Neural-network predictions (not simulated directly).

compound & space group & functional & G-modulus [GPa] \\
\hline
tetragonal YFe$_9$Al$_4$ & No. 140 & ML-r²SCAN & 50 \\
rhombohedral Zn$_7$Ba(O$_2$)$_8$ & No. 148 & ML-r²SCAN & 56 \\
NaO & Pmmn & ML-GGA-PBEsol & 24.3 \\
monoclinic Ta$_3$Ti$_4$Nb$_5$Zn & No. 10 & ML-r²SCAN & 39.6 \\